These calculated values have been blurred a little, so none is exact

[approximate HSE06] monoclinic HfO2 (P21/c), Si_Hf substitutional defect in the first coordination shell of In occupying one Hf site (remark: some electrons of In_Hf–Si_Hf(-2) may be the host's own): ε(-1/-2) referenced to the valence band edge = 4.68 eV
[approximate HSE06] monoclinic ZrO2 (P21/c), titanium substituting for zirconium beside a magnesium atom occupying a zirconium site (remark: the host may rearrange around Mg_Zr–Ti_Zr(+1)): location of ε(+1/0) above the valence band edge = -0.03 eV
[approximate HSE06] BN (F-43m), In in interstitial configuration carrying total charge +3, zinc-blende (remark: In r2SCAN a form with the displaced host atom further from the guest, or the host further rearranged, lies up to 0.3 eV below the lowest compact form): hopping barrier for long-range diffusion (in all three dimensions) = 5 eV
[approximate HSE06] 4H-SiC, H at an interstitial site directly beside a vacancy left by a missing C atom: stabilization energy of the pair in v_C(+1) + H_i(-1) → v_C–H_i(0) = 2.39 eV
[approximate HSE06] diamond, substitutional Ge on the C sublattice paired with an O atom occupying a C site: binding energy at E_F = the conduction band's bottom = 3.19 eV
[approximate HSE06] silicon, B in place of one Si atom beside an Al atom occupying a Si site (remark: Al_Si–B_Si(0) may not be converged): binding energy (positive if they attract) (between neutral defects) = 0.99 eV
[approximate HSE06] wurtzite GaN (P63mc), Sn_Ga substitutional defect and one F atom in an interstitial position side by side: +1/0 level relative to the VBM = 0.56 eV
[approximate HSE06] beta-Ga2O3, Be occupying one Ga site and an interstitial Li atom on neighbouring sites: binding energy for E_F pinned at the host's own trapped hole's level = 0.17 eV
[approximate HSE06] alpha-Al2O3 (R-3c), Cl on O's site next to Zr on Al's site: transition level above valence band (+2/+1) = 5.04 eV
[approximate HSE06] wurtzite AlN (P63mc), Ga on the Al sublattice and Mg substituting for Al on neighbouring sites: binding energy (positive if they attract) (Ga_Al(0) + Mg_Al(0) → Ga_Al–Mg_Al(0)) = -0.02 eV
[approximate HSE06] alpha-quartz SiO2 (P3221), C-on-O substitution and the Zr-on-Si substitution side by side (remark: C_O–Zr_Si(+4) has rearranged away from the named sites; C_O–Zr_Si(+4) may not be converged; C_O–Zr_Si(+3) has rearranged away from the named sites; C_O–Zr_Si(+3) may not be converged; the host may rearrange around C_O–Zr_Si(+4); a lower state of C_O–Zr_Si(+4) may be missing): +4/+3 level below the conduction band minimum = 7.41 eV